Estimates for ideal, clean interfaces

Pm-3m KMgH3(100) on I-4 Cu2ZnGeTe4(001) / ML-r²SCAN+rVV10 / separation work 0.63 J m-2
TiN(110) (rock salt structure) with an Al(001) overlayer / ML-r²SCAN+rVV10 (remark: this method has passed no lab check, and failed one on pairs that react) / ideal work of separation (W_sep) 2.72 J m-2
P6422 TaSi2(0001) on P43212 Cu2S(101) / ML-r²SCAN+rVV10 (remark: this method failed a lab check: work of separation) / separation work 2 J m-2
V8N(100) covered by Al(110) / ML-r²SCAN+rVV10 / separation work 3.87 J m-2
Zr(0001) covered by CoGe2(201) / ML-r²SCAN+rVV10 / separation work 4.14 J m-2
Sr2ZnN2(001) covered by ScPt(110) / ML-r²SCAN+rVV10 (remark: this method failed a lab check: work of separation) / separation work 1.16 J m-2
CdP2(100) covered by HfO2(011) [Pbca] / ML-r²SCAN+rVV10 / separation work 1.12 J m-2
TaB(001) covered by Ir(111) / ML-r²SCAN+rVV10 / separation work 5.37 J m-2
SrPd2(100) covered by TiRe(100) / ML-r²SCAN+rVV10 / separation work 3.21 J m-2
CuInSe2(103) covered by AlB2(0001) / ML-r²SCAN+rVV10 (remark: this method failed a lab check: work of separation) / separation work 1.25 J m-2
CuCl(110) covered by BaO(100) / ML-r²SCAN+rVV10 / separation work 0.36 J m-2
SbI3(0001) covered by TiSi2(001) [Fddd] / ML-r²SCAN+rVV10 (remark: this method failed a lab check: work of separation) / separation work 0.7 J m-2
AlAs(110) covered by CrB(111) / ML-r²SCAN+rVV10 (remark: this method failed a lab check: work of separation) / separation work 1.78 J m-2
LaOBr(001) covered by Li2S(110) / ML-r²SCAN+rVV10 / separation work 0.2 J m-2
RuGa2(001) covered by Li2O(111) / ML-r²SCAN+rVV10 / separation work 0.74 J m-2
BiO2(100) covered by CaNb2O6(100) / ML-r²SCAN+rVV10 / separation work 2.27 J m-2
NdNbO4(010) covered by YB4(100) / ML-r²SCAN+rVV10 (remark: this method failed a lab check: work of separation) / separation work 1.55 J m-2
Sr2ZnN2(001) covered by Zn2SnO4(001) [spinel (100)] / ML-r²SCAN+rVV10 / separation work 1.78 J m-2
TiAl(110) covered by LaPd3(110) / ML-r²SCAN+rVV10 / separation work 3.56 J m-2
CaTi2O4(010) covered by Pb(111) / ML-r²SCAN+rVV10 / separation work 1.29 J m-2
Pm-3m TiRu(110) on Cmmm Ta5B6(010) / ML-r²SCAN+rVV10 / separation work 5.8 J m-2
FeCo(110) covered by Rh(111) / ML-r²SCAN+rVV10 / separation work 5.18 J m-2
Zr-ended SrZrO3(010) (orthorhombic perovskite structure) with a La(111) overlayer / ML-r²SCAN+rVV10 (remark: this method failed a lab check: a work of adhesion's change between two substrates) / ideal work of separation (W_sep) 1.85 J m-2
P-4m2 InGaAs2(100) [zincblende (110)] on Fm-3m LiI(100) / ML-r²SCAN+rVV10 / separation work 0.25 J m-2